Surrogate-model predictions (not simulated directly)

ML-r2SCAN+rVV10 with HSE06 band edges run on CsHgBi in No. 63, Hg-on-Bi antisite (remark: further charges may be stable) finished: transition level above valence band (0/-1) = 0.58 eV
ML-r2SCAN+rVV10 with HSE06 band edges run on Rb2S2 in No. 189, substitutional N on the S site (remark: further charges may be stable) finished: transition level above valence band (0/-1) = 2.38 eV